Sr10V6Ga9Ni10 (#2) was studied in ML-DFT (r2SCAN), where its lowest plasma frequency equals 0.7 eV.